Predictions of a model fitted to DFT for known or invented materials (not simulated directly):

Q: What does ML-r2SCAN give for Tl2CdSiSe2S2 [C2, monoclinic]?
A: The energy offset between the first and second valence bands is 0.39 eV.